These calculated values have been blurred a little, so none is exact

| Crystal | Case | Method | Remark | Complex binding energy with E_F at the host's own trapped hole's level [eV] |
|---|---|---|---|---|
| Hf0.5Zr0.5O2 in hafnia's polar orthorhombic form, with Hf and Zr in alternate (001) planes | N on O's site next to Y on Zr's site | approximate HSE06 | the host may rearrange around N_O–Y_Zr(+6); N_O–Y_Zr(+6) may not be converged; the host may rearrange around N_O(+7); N_O(+7) may not be converged; the host may rearrange around Y_Zr(+1) | 1.28 |